ML estimates for materials that may not exist (not calculations):

[ML-r²SCAN] Ag8GeAsSeS (#21): predicted VBM–CBM gap = 0.00 eV